1. Ca5Ti2CoN7 [P21], (102) surface: ML-DFT (r2SCAN) ionisation energy 2.8 eV
2. Tl2In10Sn3S19 [C2, monoclinic]: ML-r²SCAN+rVV10 K0 37 GPa
3. TiNi8Ga3 [Cmmm]: ML-DFT (r2SCAN) average linear thermal expansion coefficient at 300 K 12 10⁻⁶/K
4. CaO2 [C2/c], C on O's site: ML-hybrid DFT (HSE06) (remark: further charges may be stable) (-/0) defect level above the top of the valence band 3.8 eV
5. MgCdS2 [Pna21], S vacancy: ML-DD-RSH-CAM (remark: further charges may be stable) (-/0) defect level above the top of the valence band 4.1 eV
6. Ba8CaZn7As8F8 [I-4m2, tetragonal]: ML-DFT (r2SCAN) hole effective mass mh* 0.6 mₑ
7. SrLa2PbO6 [I2_12_12_1, orthorhombic]: ML-DFT (r2SCAN) predicted E_gap 2.4 eV
8. V3GeC [Cmcm], (401) surface: ML-DFT (r2SCAN) work function 4.3 eV
9. Y23Fe8SbO48(1-21) slab [P1, triclinic]: ML-r²SCAN+U+rVV10 ionisation energy 4.8 eV
10. La5Pt3(001) slab [I4/mcm, tetragonal]: ML-DFT (r2SCAN) work function 2.9 eV
11. KUF4(010) slab [P2/c, monoclinic], from the bulk band edges: ML-r²SCAN+U ionisation energy 2.6 eV
12. a-Ge4In6Sb8Te82: ML-r²SCAN+rVV10 (remark: a learned potential made the glass) mass density 5.8 g/cm³